Properties predicted by machine learning for real and hypothetical materials (not simulated directly):

GaAs (001)/Ti₂Pd₃ interface
functional: ML-r²SCAN with HSE06 band edges
remark: this method failed a lab check
electron injection barrier: 0.6 eV

Ta3B4 on InGaAs2(001)
functional: ML-r²SCAN with HSE06 band edges
remark: this method failed a lab check
electron injection barrier: 0.0 eV

AlN (0001̄)/IrSn interface
functional: ML-r²SCAN with HSE06 band edges
remark: this method failed a lab check
electron injection barrier: 3.2 eV

AlAs (001)/ScNi₂Ga interface
functional: ML-r²SCAN with HSE06 band edges
remark: this method failed a lab check
electron injection barrier: 0.5 eV

diamond (111)/PtTe₂ interface
functional: ML-r²SCAN with HSE06 band edges
remark: this method failed a lab check
electron injection barrier: 3.9 eV

Rh3Te2 on Si(110)
functional: ML-r²SCAN with HSE06 band edges
remark: this method failed a lab check
electron injection barrier: 0.6 eV

WIr3 on InAlAs2(001)
functional: ML-r²SCAN with HSE06 band edges
remark: this method failed a lab check
electron injection barrier: 0.6 eV

BAs (001)/Ti₂Pd₃ interface
functional: ML-r²SCAN with HSE06 band edges
remark: this method failed a lab check
electron injection barrier: 1.2 eV

H-terminated diamond (001)/LaRh₃ interface
functional: ML-r²SCAN with HSE06 band edges
remark: this method failed a lab check
electron injection barrier: 3.4 eV

AlN (0001)/NbCrN interface
functional: ML-r²SCAN with HSE06 band edges
remark: this method failed a lab check
electron injection barrier: 3.0 eV

GaN (0001̄)/TaB₂ interface
functional: ML-r²SCAN with HSE06 band edges
remark: this method failed a lab check
electron injection barrier: 0.9 eV

GaN (0001̄)/PtSi interface
functional: ML-r²SCAN with HSE06 band edges
remark: this method failed a lab check
electron injection barrier: 0.7 eV